Compound  Symmetry  Method  Electron effective mass [mₑ]
Ba3SnSe3S  R3m  ML-r2SCAN+rVV10  0.4
Na3GaF6  Pna21  ML-r²SCAN  0.6